These calculated values have been blurred a little, so none is exact

With approximate HSE, we obtain for S at the O position adjacent to a H interstitial defect (S_{O}–H_{i}) in β-gallium oxide [C2/m, no. 12] an E_bind (S_{O}^× + H_{i}^• ⇌ (S_{O}-H_{i})^•, isolated defects minus complex) of 0.19 eV. Calculations on substitutional Al adjacent to a Fe interstitial defect (Al_{Si}–Fe_{i}) in silicon with approximate HSE yield an E_bind (EF at the VBM, isolated defects minus complex) of 0.82 eV. With approximate HSE, we obtain for Li at the Zn position adjacent to W at the In position (Li_{Zn}–W_{In}) in IGZO [P2/m, no. 10] (long-range-ordered alloy) an E_bind (Li_{Zn}′ + W_{In}^•• ⇌ (Li_{Zn}-W_{In})^•, isolated defects minus complex) of 0.36 eV. With approximate HSE, we obtain for N at the P position adjacent to Zn at the In position (N_{P}–Zn_{In}) in indium phosphide an E_bind (EF at the CBM, isolated defects minus complex) of 0.05 eV. Calculations on Si at the Al position adjacent to a N self-interstitial (Si_{Al}–N_{i}) in aluminum nitride with approximate HSE yield an E_bind (Si_{Al}^• + N_{i}^• ⇌ (Si_{Al}-N_{i})^••, isolated defects minus complex) of -0.16 eV. Calculations on Y at the Zr position adjacent to a F interstitial defect (Y_{Zr}–F_{i}) in monoclinic zirconia with approximate HSE (remark: Y_Zr–F_i can rearrange into a lower defect; F_i can rearrange into a lower defect) yield an E_bind (Y_{Zr}′ + F_{i}′ ⇌ (Y_{Zr}-F_{i})′′, isolated defects minus complex) of -0.16 eV. Calculations on Mg at the Zn position adjacent to Si at the Zn position (Mg_{Zn}–Si_{Zn}) in zinc oxide with approximate HSE yield an E_bind (Mg_{Zn}^× + Si_{Zn}^•• ⇌ (Mg_{Zn}-Si_{Zn})^••, isolated defects minus complex) of -0.43 eV. Calculations on Nb at the Hf position adjacent to Y at the Hf position (Nb_{Hf}–Y_{Hf}) in monoclinic hafnium oxide with approximate HSE yield an E_bind (Nb_{Hf}^× + Y_{Hf}′ ⇌ (Nb_{Hf}-Y_{Hf})′, isolated defects minus complex) of 0.5 eV.